| Formula | Space group | Case | Theory | Remark | Result |
|---|---|---|---|---|---|
| Zr3Zn2 | Cm | - | ML-DFT-r2SCAN | - | shear modulus 41 GPa |
| In0.5Al0.5As/GaAs0.875Sb0.125 heterostructure grown on InP(001) | - | - | ML-HSE06 with spin–orbit coupling | this method failed a lab check | band offset VBM(In0.5Al0.5As) − VBM(GaAs0.875Sb0.125) -0.5 eV |
| crystalline MoPd on a-ZrO2, interfacial oxygen 4.5 nm⁻² | - | - | ML-DFT-r2SCAN | a learned potential made the glass; this method failed a lab check | gate electrode EWF 4.7 eV |
| Zn0.375Cd0.3125Mg0.3125Se/In0.5Al0.4375Ga0.0625As on GaAs0.625Sb0.375(110) | - | - | ML-HSE06 with spin–orbit coupling | this method failed a lab check | band offset VBM(Zn0.375Cd0.3125Mg0.3125Se) − VBM(In0.5Al0.4375Ga0.0625As) -1.0 eV |
| Cs3YAc2S6 | C2/m | - | ML-DFT-HSE06 | - | predicted bandgap energy 3.4 eV |
| Mg2Pt | Fd-3m | (111) surface plane | ML-RPBE | - | RPBE E_ad(CO) -0.7 eV |
| Ge3(InO3)2 | Pnnm | T/K = 300 | ML-r2SCAN+U | - | lattice thermal conductivity κ_l in the absence of isotopic disorder 4 W m⁻¹ K⁻¹ |
| amorphous Co94Bi6 oxide | - | - | ML-r2SCAN+rVV10 | a learned potential made the glass | Young's modulus 102 GPa |
| β-Al0.5Ga1.5O3/β-Al0.5In0.5GaO3 on β-AlGaO3(010) | - | - | an ML model of a dielectric-dependent hybrid with spin–orbit coupling | this method failed a lab check | band offset CBM(β-Al0.5In0.5GaO3) − CBM(β-Al0.5Ga1.5O3) -0.7 eV |
| PdSi on GaN(000-1) | - | - | ML-DFT-r2SCAN | - | interface energy 1.2 J m⁻² |
| Ra9Y2Si6O24 | R-3 | - | ML-DFT-r2SCAN | - | enthalpy of formation -3.3 eV per atom |
| melt-quenched amorphous Ge0.41Sb0.08Te0.18Se0.33 | - | - | ML-r2SCAN+rVV10 | a learned potential made the glass | ΔE_form -0.1 eV per atom |
| VIr3 on ZnO(10-10) | - | - | ML-r2SCAN with HSE06 band edges | this method failed a lab check | Schottky barrier Φ_n -0.1 eV |
| Fe3Sn8Ge4PdS16 | C2 | - | ML-DFT-r2SCAN | - | clamped-ion permittivity ε_∞ computed with the r2SCAN functional 12 |
| CaB2O6 | Immm | - | ML-r2SCAN+U and HSE06 | - | high-frequency relative permittivity 2.6 |
| amorphous SiO2/HfO2 gate stack with 75% Sr–25% Ba oxide dipole layer | - | - | ML-DFT-r2SCAN | a learned potential made the glass; this method failed a lab check; the HfO2 is largely crystalline | change in threshold voltage -1.23 V |